# Estimates from a network trained on simulations for real and hypothetical materials

We ran ML-DFT-r2SCAN on Ca$_5$Hf$_3$Ga$_{20}$Ag$_2$ (space group Iba2, #45) and found that its incompressibility is 76 GPa.

We ran ML-r2SCAN+rVV10 on Y$_{20}$Mg$_3$Sb$_{12}$Te$_4$Pd (space group I4/m, #87) and found that its predicted E$_{gap}$ is 0.00 eV.

We ran ML-DFT-HSE06 on Ba$_3$AgF$_7$ (space group Cmcm, #63) and found that its predicted E$_{gap}$ is 4.60 eV.

When Ba$_3$Zr$_2$B$_6$O$_{16}$ (space group P-1, #2) is calculated with ML-DFT-r2SCAN, the optical dielectric constant calculated with r2SCAN is 3.16.

We ran ML-r2SCAN+rVV10 on ErMgAlInO$_2$ (space group P-4, #81) and found that its ΔE$_f$ is -2.13 eV/atom.

We ran ML-DFT-r2SCAN on GaNb on amorphous Al2O3 (remark: a learned potential made the glass; this method failed a lab check) and found that its EWF is 4.17 eV.

When NaVO$_3$ (sodium trioxovanadate(V)) (space group Pbcm, #57) is calculated with ML-DFT-r2SCAN, the isotopically pure average lattice thermal conductivity at 300 K (r2SCAN, BTE) is 1.77 W m⁻¹ K⁻¹.

When FrTl$_5$PCl$_{11}$ (space group Pnma, #62) is calculated with ML-r2SCAN+rVV10, the incompressibility is 17.3 GPa.

When Si$_{71}$As$_{29}$ glass (at.%) is calculated with ML-r2SCAN+rVV10 (remark: a learned potential made the glass), the E$_{form}$ is 0.09 eV/atom.

When the CsTiO$_2$(110) surface (space group I-42d, #122) is calculated with ML-r2SCAN+U, the surface energy γ is 0.46 J/m2.

When NaF$_5$ (space group I4/m, #87) is calculated with ML-r2SCAN+rVV10, the CBM effective mass is 2.70 m0.

We ran ML-DFT-r2SCAN on La2SiC (space group I-42d) and found that its incompressibility is 63 GPa.

When the CaTl$_2$GePd$_{11}$(111) surface (space group F-43m, #216) is calculated with ML-RPBE, the DFT-RPBE CH$_3$ adsorption energy is 0.80 eV.

When β-Al0.5Ga1.5O3/β-Al1.25In0.5Ga0.25O3 on β-AlIn0.25Ga0.75O3(−201) is calculated with an ML model of a dielectric-dependent hybrid+SOC (remark: this method failed a lab check), the valence band offset (β-Al$_{0.5}$Ga$_{1.5}$O$_3$ relative to β-Al$_{1.25}$In$_{0.5}$Ga$_{0.25}$O$_3$) is -0.15 eV.

We ran ML-DFT-r2SCAN on Sr$_3$La$_4$CdGa$_4$O$_{16}$ (space group P-1, #2) and found that its high-frequency relative permittivity is 4.14.

We ran ML-DFT-r2SCAN on Si$_{0.58}$Ta$_{0.37}$Ti$_{0.05}$O$_{1.56}$N$_{0.42}$ glass (remark: a learned potential made the glass) and found that its predicted electronic band gap taking tail states into account is 2.52 eV.